mu-Nb$_{7}$Co$_{6}$ was studied in ML-DFT-r2SCAN, where its largest spin magnetic moment in an atom-centered sphere equals 1.2 μB.
Within ML-DFT-r2SCAN, Sc5IrRu2 (Pbam) is found to have a largest spin magnetic moment in an atom-centered sphere of 0.3 μB.
La9Fe2O8 (C2/m) was studied in ML-DFT-r2SCAN, where its largest spin magnetic moment in an atom-centered sphere equals 2.1 μB.
Within ML-DFT-r2SCAN, Fe$_{3}$AuSb$_{12}$ (#148) is found to have a largest spin magnetic moment in an atom-centered sphere of 1.6 μB.